Q: What does ML-r2SCAN with spin–orbit coupling give for triclinic NaGaAs₂O₇ [P-1]?
A: The spin-orbit-induced spin splitting in the valence band is 0.00 meV.

Task: estimate the ML-HSE06 with spin–orbit coupling result for the interface of In₀.₈₇₅Ga₀.₁₂₅Sb with InSb, (110) orientation, at the in-plane lattice constant of InAs₀.₃₁₂₅Sb₀.₆₈₇₅.
Answer: estimated bandgap of In₀.₈₇₅Ga₀.₁₂₅Sb 0.093 eV

Task: estimate the ML-r2SCAN+rVV10 result for P63/mmc TaS2(0001) on P63/mmc La(0001).
Answer: contact potential across the interface 2.74 eV

Task: estimate the ML-HSE result for monoclinic YAgCl₄ [Pm].
Answer: estimated min. direct gap 4.52 eV

Task: estimate the ML-HSE result for the Be vacancy (V_Be) in rhombohedral MgBe₃S₄ [R3m] (remark: further charges may be stable).
Answer: E_CBM - E(0/-) 2.91 eV

Q: What does ML-r²SCAN give for Ti4ZrW5 [P4/mmm]?
A: The shear-wave speed cs is 1.87 km s⁻¹.

Q: What does ML-r²SCAN give for Y8Si26Ir9Se6 [Ibam]?
A: The maximum spin moment within an atomic sphere is 0.26 μ_B.

Task: estimate the ML-r2SCAN+rVV10 result for Tl3LaU2Se6 [C2/m].
Answer: hole density-of-states effective mass 5.8 m₀